Surrogate-model predictions for real and hypothetical materials (not simulated directly):

compound & space group & functional & remark & E$_g$ (r2SCAN+SOC) [eV] \\
\hline
B10H16Cl6 & C2/c & ML-r2SCAN + SOC & - & 5.4 \\
Na$_2$CaCl$_4$ & I4/mmm, No. 139 & ML-r2SCAN + SOC & - & 5.8 \\
Li$_3$BrCl$_2$ & Cc, No. 9 & ML-r2SCAN + SOC & - & 5.9 \\
LaP$_2$O$_6$F & P$\bar{1}$, No. 2 & ML-r2SCAN + SOC & - & 5.6 \\
In6Sn3Te6Br2O23 & C222 & ML-r2SCAN + SOC & - & 2.2 \\
NaRbSiTeSe$_2$ & P222$_1$, No. 17 & ML-r2SCAN + SOC & - & 2.3 \\
C3H3RuN2O3S & P21/c & ML-r2SCAN + SOC & - & 1.4 \\
HgAl$_2$S$_4$ & I$\bar{4}$, No. 82 & ML-r2SCAN + SOC & - & 2.6 \\
SrSi$_7$P$_{10}$ & P1, No. 1 & ML-r2SCAN + SOC & - & 0.9 \\
Rb$_2$O$_2$H$_2$SF$_4$ & R$\bar{3}$, No. 148 & ML-r2SCAN + SOC & - & 6.0 \\
Li$_8$TiO$_6$ & R$\bar{3}$, No. 148 & ML-r2SCAN + SOC & - & 4.1 \\
AgAuS & Cmcm, No. 63 & ML-r2SCAN + SOC & - & 0.9 \\
Rb8As2Te & Immm & ML-r2SCAN + SOC & - & 0.6 \\
Hf$_7$Zr$_7$Sb$_2$Se$_{31}$ & P$\bar{1}$, No. 2 & ML-r2SCAN + SOC & - & 0.8 \\
weberite-type Pr$_3$NbO$_7$ & - & ML-r2SCAN + SOC & 4f levels left out & 3.3 \\
Ba$_2$CdSbP & Cmc2$_1$, No. 36 & ML-r2SCAN + SOC & - & 0.6 \\
AgAl$_3$As$_2$Se$_2$ & P2$_1$/c, No. 14 & ML-r2SCAN + SOC & - & 1.7 \\
Tl6Cd2Br3Cl7 & Pm & ML-r2SCAN + SOC & - & 2.8 \\
Ra2SiTe4 & Ama2 & ML-r2SCAN + SOC & - & 1.5 \\
Ag$_4$H$_{16}$Cl$_6$N$_2$Ti & Pnnm, No. 58 & ML-r2SCAN + SOC & - & 1.5 \\
Ra$_8$BiRh$_3$O$_{14}$ & Cmcm, No. 63 & ML-r2SCAN + SOC & - & 0.9 \\
C$_{10}$H$_{10}$BrNO$_3$S & P$\bar{1}$, No. 2 & ML-r2SCAN + SOC & - & 3.4 \\
Cu$_2$Si$_3$N$_3$H$_3$I$_2$ & Cmc2$_1$, No. 36 & ML-r2SCAN + SOC & - & 1.8 \\
Cs$_2$KTlF$_6$ & P6$_3$mc, No. 186 & ML-r2SCAN + SOC & - & 4.4 \\
Hg$_2$MgSe$_3$ & Cc, No. 9 & ML-r2SCAN + SOC & - & 0.5 \\
NaMgPO4 & P63 & ML-r2SCAN + SOC & - & 5.5 \\
In$_2$B$_{12}$Cl$_{12}$ & I4mm, No. 107 & ML-r2SCAN + SOC & - & 2.2 \\
AgTl(SeO$_4$)$_2$ & C2/m, No. 12 & ML-r2SCAN + SOC & - & 0.5 \\
Sc$_2$GeBr$_2$ & R$\bar{3}$m, No. 166 & ML-r2SCAN + SOC & - & 0.1 \\
Ag$_2$MgSnS$_4$ & I$\bar{4}$, No. 82 & ML-r2SCAN + SOC & - & 1.3 \\
CsNaLiP & P2$_1$/m, No. 11 & ML-r2SCAN + SOC & - & 1.2 \\
Fr3SbS3 & P213 & ML-r2SCAN + SOC & - & 2.9 \\